Crystal & Symmetry & Method & Result \\
\hline
orthorhombic Ba7Sr2In2SbS6F9 & Pnma, No. 62 & ML-DFT-r2SCAN & universal anisotropy index 0.195 \\
cubic Fe4SrIn & F-43m, No. 216 & ML-DFT-r2SCAN & largest atomic moment 2.91 μB \\
monoclinic MgMnSn3 & P21/m, No. 11 & ML-DFT-r2SCAN & lowest plasma frequency 3.02 eV \\
orthorhombic C20H18S2 & Cmc21, No. 36 & ML-r²SCAN+rVV10 shifted to the HSE06 gap & birefringence at long wavelengths 0.230 \\